All values below are estimates from a machine-learned model of what the named method would give, not calculations or measurements. Some random noise has been added.

For the solute segregation energy (energy with the dopant at its preferred interface site less that with it in the semiconductor) of a single S interstitial placed at the ZrGe-on-SiGe(110) interface (remark: an idealized interface), ML-estimated r2SCAN yields about -2.7 eV.
Result for the Mo/Si(001) interface with an extra Zr atom between lattice sites (remark: an idealized interface), ML-estimated r2SCAN level, segregation energy per dopant atom: -2.30 eV.
We report the ML-estimated r2SCAN segregation energy (negative when the best interface site is more stable than a site inside the semiconductor) for N on the Si sublattice in the interfacial region of Sr5Si3/SiGe(001) (remark: an idealized interface) as -2.84 eV.
For the dopant segregation energy (best interface site relative to the semiconductor interior, negative if the interface is preferred) for S occupying one Si site in the interfacial region of ZrSi2/Si(110) (remark: an idealized interface), the ML-estimated r2SCAN value is about -2.2 eV.
Applied to substitutional Be at the interface of SiGe(110) with an overlayer of ErZn12 (relaxed from COD 1524775) (remark: an idealized interface), ML-estimated r2SCAN gives the best-site segregation energy (interface minus semiconductor interior) as about -0.62 eV.
The ML-estimated r2SCAN value of the segregation energy for the Na_i defect at the interface of Cr3Ga (relaxed from COD 1524415) on Si(111) (remark: an idealized interface) is -0.36 eV.
The ML-estimated r2SCAN result for the interfacial segregation energy of S at an interstitial site at the interface that Si(001) forms with amorphous Al0.6Si0.4O1.7 (remark: an idealized interface; a learned potential made the glass) is about -2.4 eV.
The ML-estimated r2SCAN prediction for the segregation energy (minimum dopant energy over interface sites minus its energy within the semiconductor) of substitutional Mg on the Si site at the TiCu2Al (relaxed from COD 1541231)/Si(111) interface (remark: an idealized interface) is -3.0 eV.
Density functional theory with ML-estimated r2SCAN puts the best-site segregation energy (interface minus semiconductor interior) for the P-on-Ge substitution at the Ge(110) face beneath a layer of Ir2Si (remark: an idealized interface) at -1.3 eV.
Checked the ML-estimated r2SCAN segregation energy (minimum dopant energy over interface sites minus its energy within the semiconductor) for the Ru2Si/Ge(110) heterointerface hosting interstitial Ru (remark: an idealized interface) and got -1.86 eV.
Going by ML-estimated r2SCAN, the interface segregation energy (lowest-energy interface site minus semiconductor bulk site) for one O atom in an interstitial position at the Si(001) face beneath a layer of BaGe6 (remark: an idealized interface) should be about -0.88 eV.
